## SrIr2Co3 (P6/mmm)
ML-r2SCAN results
imaginary dielectric function ε2 (interband only) at 2 eV: 24.4

## W4Ag (I4/mmm)
ML-r2SCAN results
daylight transmittance of a 10 nm film: 16.6 %